Cu3PdCe2 (space group P6/mmm) by ML-r2SCAN meta-GGA -> B0 79 GPa
P63/mmc Er(10-11) on R-3 CaPtF6(01-12) by ML-r2SCAN+rVV10 (remark: this method failed a lab check) -> W_sep 6.77 J m⁻²
RhF3 (space group R-3c), Rh interstitial by ML-HSE06 hybrid DFT (remark: further charges may be stable) -> charge-state transition level (0/1+) referenced to the VBM 1.71 eV
ZrHfN2I2 (space group Pmm2) by ML-r2SCAN+rVV10 -> elastic shear modulus 27.2 GPa
amorphous hafnium boron oxide (B/(Hf+B) = 0.35) by ML-r2SCAN+rVV10 (remark: a learned potential made the glass) -> formation energy per atom -3.36 eV atom⁻¹
Rh2NiS4 (space group P4bm) by ML-r2SCAN meta-GGA -> average linear thermal expansion coefficient at 300 K 7.7 ×10⁻⁶ K⁻¹
Pt(110)/TaRuSb(110) by ML-r2SCAN+rVV10 (remark: this method failed a lab check) -> W_sep 4.58 J m⁻²
Ba3ZnTa2O9 (space group P-3m1), Br on O's site by ML-r2SCAN with HSE06 band edges (remark: further charges may be stable) -> charge-state transition level (0/1+) referenced to the VBM 4.51 eV
NbTiHf3C5 (space group R3) by ML-r2SCAN meta-GGA -> plasma frequency 4.40 eV
monolayer PdS2 on Mo(111) by ML-r2SCAN+rVV10 -> energy per unit area to separate the interface into unrelaxed slabs 5.35 J m⁻²
Bi2SeS2 (11-20) (space group R3m) by ML-r2SCAN+rVV10 -> γ_surf 0.60 J m⁻²
interface of β-Al0.5In0.25Ga1.25O3 with β-AlGaO3 on a (−201) β-Al0.25Ga1.75O3 substrate by an ML model of a dielectric-dependent hybrid+SOC (remark: this method failed a lab check) -> barrier height for holes going from β-Al0.5In0.25Ga1.25O3 to β-AlGaO3 0.36 eV